Predictions of a model fitted to DFT for materials that may not exist (not first-principles results)

Crystal	Symmetry	Theory	Result
TaNbIn2Rh4	Pmmn	ML-r2SCAN meta-GGA	real relative permittivity (n² − k²) at 633 nm 9.8
MgZn3S4	P-43m	ML-r2SCAN meta-GGA	electronic polarizability αe 22.3 Å³ per formula unit